formula, space group, case, functional, remark, result
AgZn2InTe4, I-42m, "Zn-site vacancy, in the growth environment that most promotes this defect", ML-r2SCAN with HSE06 band edges, further charges may be stable, defect formation energy with E_F halfway between the VBM and CBM 0.5 eV
tetragonal MgF2 (101) deposited on rhombohedral LiTaO3 (11-20), -, -, ML-r2SCAN+rVV10 with HSE06 band edges, -, VBO (MgF2 − LiTaO3) -2.0 eV
CaRuZn2, Pnma, -, ML-r2SCAN, -, G 29 GPa
β-Ga2O3/β-Ga1.75Al0.25O3 heterojunction on a (001) β-Al0.75In0.25GaO3 substrate, -, -, an ML model of a dielectric-dependent hybrid with spin–orbit coupling, this method failed a lab check, CBO (β-Al0.25Ga1.75O3 − β-Ga2O3) 0.2 eV